Machine-learning estimates, not calculations

At the ML-predicted r2SCAN+rVV10 level, Os(10-11) covered by ZrSi2(010) shows a work of separation of 5.71 J/m². At the ML-predicted r2SCAN+rVV10 level, Pm-3m MgAu(111) on Pm-3m MgPd(110) shows a work of separation of 2.1 J/m². At the ML-predicted r2SCAN+rVV10 level, FeSe2(010) covered by WTe2(001) (remark: this method failed a lab check: work of separation) shows a work of separation of 0.33 J/m². At the ML-predicted r2SCAN+rVV10 level, CuBSe2(110) covered by hexagonal Co(0001) (remark: this method failed a lab check: work of separation) shows a work of separation of 1.75 J/m².